Surrogate-model predictions

Crystal; Functional; Work of separation [J/m²]
tetragonal MnGa(001) on a tetragonal TiAl3(001) substrate; ML-estimated r²SCAN+rVV10; 4.27
Pm-3m NbO(110) on Pm-3m FeRh(110); ML-estimated r²SCAN+rVV10; 2.17
Pm-3m BaSnO3(100) on F-43m CuI(110); ML-estimated r²SCAN+rVV10; 0.67
monoclinic MgWO4(110) on a rhombohedral IrF3(10-14) substrate; ML-estimated r²SCAN+rVV10; 2.26